Rough figures, taken from calculations and perturbed at random.

Within the approximate r2SCAN (Ansatz, on VASP's structure) approximation, the impurity segregation energy from the bulk for P-doped a-Ti0.50Si0.50/Si contact sample 14 (dopant on Si site 2, layer 2, coordination: 2 Ti + 3 Si) takes the value -0.6 eV.
[approximate r2SCAN (VASP, relaxed)] The impurity segregation energy from the bulk for sample 11 of the a-Ti0.50(Si,Ge)0.50/Si0.5Ge0.5 contact stack with As-for-Ge substitution in the amorphous layer (site 3, local environment: 1 Ti, 3 Ge) is -1.24 eV.
If approximate r2SCAN (VASP, unrelaxed, cells: 2) is used for B for Si in plane 2 (site 5, with 4 Si as neighbours) at a contact of amorphous Ti0.50Si0.50 on Si, wide sample 6, the resulting impurity segregation energy from the bulk is -0.8 eV.
When a-Ti0.50Si0.50/Si contact sample 1 with interstitial C in the film (site 3, neighbors: 1 Ti, 3 Si) is treated with approximate HSE06+SOC, the impurity segregation energy from the bulk is about -0.2 eV.
Note that the approximate HSE06 (VASP, unrelaxed) impurity segregation energy from the bulk for the P-doped a-Ti0.50(Si,Ge)0.50/Si0.5Ge0.5 contact (sample 4, dopant on Ge site 4 in plane 3, with 3 Ge and 1 Si neighbors) is about -0.4 eV.
For the Sb-on-Si defect in atomic layer 2 (site 1, next to 4 Si atoms) of the Si/amorphous Y0.33Si0.67 junction, sample 2, the impurity segregation energy from the bulk at the approximate HSE06+SOC level of theory is -0.69 eV.
